Surrogate-model predictions

monoclinic HfO2 (space group P21/c), Nb on Hf's site next to interstitial Co
functional: ML-predicted hybrid DFT (HSE06)
complex binding energy (Nb_Hf^0 + Co_i^+ -> (Nb_Hf-Co_i)^+, positive = bound): 0.27 eV